# Learned estimates of DFT results for possibly hypothetical materials (not first-principles results)

Calculations on Nb3V6Cd9NiMo2O34 (P2) with ML-r²SCAN+U yield a predicted hydrostatic deformation potential of the lowest direct gap (dE/d ln V) of 1.25 eV.
With ML-DFT (r2SCAN), we obtain for Cs<sub>2</sub>PdF<sub>4</sub> (Cmce, #64) (absolute temperature 300 K) a κ<sub>L</sub> at 100 nm grain size of 0.65 W m⁻¹ K⁻¹.
With ML-r²SCAN+rVV10, we obtain for Ag2TeCl6 (P21/c) a highest lattice vibrational frequency of 294 cm^-1.
Calculations on LiBi3Se4Br2 (Amm2) with ML-r²SCAN shifted to the HSE06 gap yield a ν<sub>d</sub> of 5.37.
Calculations on CaCe2MgO6 (C2/m) with ML-r²SCAN+U yield a F<sub>vib</sub>(600 K) of -66 meV/atom.
Calculations on Pb<sub>3</sub>CdI<sub>8</sub> (P3m1, #156) with ML-r²SCAN+rVV10 shifted to the HSE06 gap yield an ideal solar conversion efficiency of a 0.5 micron thick PV cell without phonon-assisted absorption of 3.2 %.
Calculations on O<sub>24</sub>H<sub>20</sub>BLi (I-42m, #121) with ML-r²SCAN+rVV10 yield a DOS effective mass m*<sub>DOS</sub> (holes) of 19.5 m_e.
With ML-DFT (r2SCAN), we obtain for U2AlRh2 (Immm) an interband contribution to ε<sub>2</sub> at 5 eV of 9.9.